These calculated values have been blurred a little, so none is exact

We ran approximate HSE06 on the N vacancy beside Li replacing an Al atom in wurtzite AlN (space group P63mc) and found that its +1/0 ionization level above the VBM is 2.29 eV.